Estimated by a model fitted to DFT

surrogate r2SCAN+rVV10 predicts that a film of IrGe4 (10-11) (P3_121) on ScPtSb (100) (F-43m) (remark: this method failed a lab check: work of separation) has a work of separation of 1.69 J/m^2.
surrogate r2SCAN+rVV10 gives a film of SrPd2 (111) (Fd-3m) on Hf2N2S (0001) (P-3m1) (remark: this method failed a lab check: work of separation) a work of separation of 1.63 J/m^2.
surrogate r2SCAN+rVV10 predicts that Al3Sc(111) on SnO2-ended BaSnO3(001) (cubic perovskite structure) (remark: this method failed a lab check: a work of adhesion's change between two substrates) has a work of separation of 2.19 J/m^2.
surrogate r2SCAN+rVV10 gives the NaCl (001) (rock salt type)/AgMg (110) interface (remark: this method failed a lab check: a work of adhesion's change between two substrates) a work of separation of 0.32 J/m^2.
surrogate r2SCAN+rVV10 gives Fm-3m LuS(100) on Pm-3m PrMg(100) a work of separation of 1.83 J/m^2.
surrogate r2SCAN+rVV10 gives R-3m HgIn(11-20) on Pmmn TaNi3(010) a work of separation of 3.25 J/m^2.
surrogate r2SCAN+rVV10 predicts that R-3m LiPb(11-20) on Cmcm Zr3AlN(021) has a work of separation of 1.89 J/m^2.
surrogate r2SCAN+rVV10 predicts that a film of TaSi2 (10-10) (P6_422) on ScAlN2 (110) (Pmc2_1) [wurtzite (10-10)] (remark: this method failed a lab check: work of separation) has a work of separation of 2.92 J/m^2.
surrogate r2SCAN+rVV10 gives a film of Ga2O3 (0001) (R-3c) on MgI2 (0001) (P-3m1) a work of separation of 0.32 J/m^2.
surrogate r2SCAN+rVV10 predicts that a film of CaTi2O4 (010) (Cmcm) on Ti8C5 (01-15) (R-3m) has a work of separation of 3.39 J/m^2.
surrogate r2SCAN+rVV10 predicts that a film of BaPd (010) (Cmcm) on PrMg2 (110) (Fd-3m) has a work of separation of 1.09 J/m^2.
surrogate r2SCAN+rVV10 predicts that Pm-3m NiAl(111) on Fd-3m C(110) (remark: this method failed a lab check: work of separation) has a work of separation of 4.06 J/m^2.
surrogate r2SCAN+rVV10 predicts that P-3m1 CaZn2As2(0001) on F-43m AlAs(111)A has a work of separation of 1.26 J/m^2.
surrogate r2SCAN+rVV10 gives a film of YSi (010) (Cmcm) on Ti5Si4 (100) (P4_12_12) a work of separation of 2.18 J/m^2.
surrogate r2SCAN+rVV10 predicts that a film of YPt3 (110) (Pm-3m) on WSe2 (0001) (P6_3/mmc) (remark: this method failed a lab check: work of separation) has a work of separation of 1.46 J/m^2.
surrogate r2SCAN+rVV10 gives a film of W (110) (Im-3m) on V2Se9 (110) (C2/c) (remark: this method failed a lab check: work of separation) a work of separation of 2.97 J/m^2.
surrogate r2SCAN+rVV10 gives a film of Co (111) (Fm-3m) on NiAl (110) (Pm-3m) a work of separation of 3.77 J/m^2.
surrogate r2SCAN+rVV10 gives a film of LiZnP (110) (F-43m) on Al2O3 (100) (C2/m) a work of separation of 0.59 J/m^2.
surrogate r2SCAN+rVV10 predicts that P21/c MoO2(10-1) on Fdd2 PtF4(010) (remark: this method failed a lab check: work of separation) has a work of separation of 1.09 J/m^2.
surrogate r2SCAN+rVV10 predicts that a film of YB12 (111) (Fm-3m) on TmIn3 (110) (Pm-3m) has a work of separation of 2.69 J/m^2.
surrogate r2SCAN+rVV10 predicts that a film of LaH2 (110) (Fm-3m) on Mg2Si (111) (Fm-3m) (remark: this method failed a lab check: work of separation) has a work of separation of 1.22 J/m^2.
surrogate r2SCAN+rVV10 gives a film of PtSi (101) (Pnma) on GaAs (110) (F-43m) (remark: this method failed a lab check: work of separation) a work of separation of 1.41 J/m^2.
surrogate r2SCAN+rVV10 predicts that Ce(111) on HfO2(001) (baddeleyite structure) (remark: this method failed a lab check: a work of adhesion's change between two substrates) has a work of separation of 2.11 J/m^2.
surrogate r2SCAN+rVV10 predicts that Fd-3m LaNi2(100) on Fm-3m ZrN(100) has a work of separation of 2.12 J/m^2.